WIr on Si(110), with segregated Ge by ML-r2SCAN with HSE06 band edges (remark: this method failed a lab check) → φBn 0.6 eV
PbAgRbSe2 (Pnma, no. 62) by ML-r2SCAN → optical dielectric constant calculated with r2SCAN 8
Fe(110)/1L-MoSi2N4 junction by ML-r2SCAN+rVV10 with HSE06 band edges (remark: this method failed a lab check) → φBn 0.3 eV
BiHfSe (P3m1) by ML-HSE06 → estimated band gap 0.0 eV
Ca5MgSiRuSe10 (P21, no. 4), calculated at 300 K by ML-r2SCAN+rVV10 → isotopically pure lattice thermal conductivity 0.7 W/(m·K)
AuLaS (R-3m, no. 166) by ML-r2SCAN+rVV10 → estimated band gap 0.4 eV
Rb3Ce2AcSe6 (C2/m) by ML-HSE06 → estimated band gap 3.3 eV
β-AlIn0.25Ga0.75O3/β-Al0.5In0.25Ga1.25O3 on β-Al0.5In0.25Ga1.25O3(010) by an ML model of a dielectric-dependent hybrid+SOC (remark: this method failed a lab check) → CBO (β-Al0.5In0.25Ga1.25O3 − β-AlIn0.25Ga0.75O3) -0.4 eV
amorphous 53.6Al2O3-28.2Ta2O5-18.2GeO2 (mol%) by ML-r2SCAN+rVV10 (remark: a learned potential made the glass) → formation energy relative to the pure elements -3.0 eV atom⁻¹
NaLiPaCl6 (P-31c) by ML-HSE06 → estimated band gap 3.4 eV
Tl3Sc2K3O (Amm2, no. 38) by ML-r2SCAN+rVV10 → estimated band gap 0.0 eV
ordered ZnTe0.5Se0.5 (P-1, no. 2), calculated at 300 K by ML-r2SCAN+rVV10 → isotopically pure lattice thermal conductivity 8 W/(m·K)